# Approximate values from a learned model for real and hypothetical materials (not calculations)

nickel disilicide (110)–ML tungsten disulfide interface
functional: ML-r²SCAN+rVV10
unrelaxed work of adhesion: 0.36 J m-2

Ba3Ag3Ir (010) (Cmcm, #63)
functional: ML-r2SCAN
work function φ: 2.10 eV

ditungsten carbide (010) on top of strontium titanate (110)
functional: ML-r²SCAN+rVV10 with HSE06 band edges
remark: this method failed a lab check
n-type SBH: 0.18 eV

zirconia–crystalline Mo3AlN4 interface, with 2 interfacial O atoms per nm²
functional: ML-r2SCAN
remark: a learned potential made the glass; this method failed a lab check
EWF: 4.10 eV

Nb2Se5 (C2/c), (110) surface
functional: ML-r2SCAN
ionization potential (IP): 5.34 eV

LaHfOx glass (La:Hf = 51:49)
functional: ML-r²SCAN+rVV10
remark: a learned potential made the glass
ΔE_f: -3.77 eV atom⁻¹

ordered CuAlTe1.5Se0.5 (C2, #5), chromium atom occupying a copper lattice site (Cr_Cu)
functional: ML-DD-RSH-CAM
remark: further charges may be stable
(+/0) donor level above the valence band: 0.89 eV

rhenium(0001) bonded to thortveitite-structured yttrium disilicate (110)
functional: ML-r²SCAN+rVV10 with HSE06 band edges
n-type SBH: 2.33 eV

glassy Co–Fe–Mo–B (54 at.% Co, 4 at.% Fe, 4 at.% Mo and 38 at.% B)
functional: ML-r2SCAN
remark: a learned potential made the glass
density ρ: 7.86 g cm⁻³

Na2HgF4 (I41/amd, #141), interstitial fluorine (F_i), in the growth environment that most promotes this defect
functional: ML-r²SCAN+rVV10 with HSE06 band edges
remark: further charges may be stable
midgap formation energy: 0.91 eV

ordered InTe0.5Se2.5 (P21212, #18), at T = 300 K
functional: ML-r²SCAN+rVV10
κ_lat without phonon-isotope scattering: 0.92 W m-1 K-1

film of Ga0.9Ca0.1O1.45 on InGaAs2
functional: ML-r²SCAN with hybrid band edges
remark: a learned potential made the glass; this method failed a lab check
CBO (insulator relative to the semiconductor): 0.91 eV

antimony(0001) bonded to berlinite-structured aluminum phosphate (10−12)
functional: ML-r²SCAN+rVV10 with HSE06 band edges
n-type SBH: 2.64 eV

Cs2TiBr6 (100) (Pn-3m, #224), from the bulk band edges
functional: ML-r²SCAN+rVV10
ionization potential (IP): 6.05 eV

Ca2CdSbP (Cmc21, #36)
functional: ML-r²SCAN+rVV10
m_h*: 0.35 mₑ

K(110) on Pt-ended PtCoO2(0001) (delafossite structure)
functional: ML-r²SCAN+rVV10
remark: this method failed a lab check
interfacial work of separation: 2.13 J m-2

Pd5S (Cmmm, #65)
functional: ML-r2SCAN
intraband plasma frequency: 3.65 eV

ordered BeSn0.5Ge0.5N2 (010) (Pnn2, #34), from the bulk band edges
functional: ML-HSE06
ionization potential (IP): 6.29 eV

ilesite (MnSO4·4H2O)
functional: ML-r²SCAN+U
rigidity modulus: 17.7 GPa

In0.4375Al0.5625As0.4375P0.5625/AlxGa1−xAs (x = 0.6875) heterostructure (substrate: AlP0.6875Sb0.3125(001))
functional: ML-HSE06 + SOC
remark: this method failed a lab check
conduction band offset ΔE_c (positive if lower in the first layer): 0.08 eV

I4/mmm Pa(101) on I41/amd TiO2(101)
functional: ML-r²SCAN+rVV10 with HSE06 band edges
remark: this method failed a lab check
n-type SBH: 0.07 eV

amorphous Si59Mg41 oxynitride with 25% N
functional: ML-HSE06
remark: a learned potential made the glass
predicted E_g (with band tails): 4.36 eV

film of Cu3Au(110) on chromium aluminum carbide (0001)
functional: ML-r²SCAN+rVV10
remark: this method failed a lab check
interfacial work of separation: 4.02 J m-2

Si0.71875Ge0.28125/Ge on Ge(110)
functional: ML-HSE06 + SOC
remark: this method failed a lab check
conduction band offset ΔE_c (positive if lower in the first layer): 0.29 eV